Estimated by a model fitted to DFT

ScAl3(100) covered by Pd(110) / ML-r²SCAN+rVV10 / work of interfacial separation 4.52 J m-2
AlB2-type YSi2(11-20) covered by PtTe2(0001) / ML-r²SCAN+rVV10 / work of interfacial separation 0.77 J m-2
Fm-3m Pt(110) on P63/mmc Pt2B(0001) / ML-r²SCAN+rVV10 / work of interfacial separation 3.69 J m-2
RuGa2(111) covered by TiC(100) / ML-r²SCAN+rVV10 (remark: this method failed a lab check: work of separation) / work of interfacial separation 2.03 J m-2
I4/mmm CaO2(001) on F-43m AgI(100) / ML-r²SCAN+rVV10 / work of interfacial separation 0.34 J m-2
I4/mcm Ir3Si(101) on R-3m Ba2PCl(0001) / ML-r²SCAN+rVV10 (remark: this method failed a lab check: work of separation) / work of interfacial separation 0.82 J m-2
Ag(111) on PbF2(111) (fluorite structure) / ML-r²SCAN+rVV10 (remark: this method failed a lab check: a work of adhesion's change between two substrates) / work of separation (WoS) 0.57 J m-2
Im-3m Ta(110) on Pm-3n V3Si(100) / ML-r²SCAN+rVV10 / work of interfacial separation 4.61 J m-2